Estimated by a model fitted to DFT

ZnSe, Mo(i) with charge +3, zinc-blende | estimated HSE06 | migration barrier 1.41 eV